These calculated values have been blurred a little, so none is exact

{"compound": "YOF", "space_group": "R-3m", "system": "Hf migration by the interstitial mechanism, rhombohedral, charge +4", "method": "approximate r2SCAN meta-GGA", "remark": "r2SCAN's barrier changed by +0.34 eV from the smaller supercell to the larger, so it may not be converged in the cell's size; In r2SCAN the search met a form with two or more host atoms on other elements' sites, 3.1 eV under the path's top; The lowest form's or the saddle's largest moves, in the smaller cell and then in HSE06, add up to over 0.8 Å, so HSE06's value is less sure", "migration barrier (within the (0 0 1) plane) [eV]": 3.26}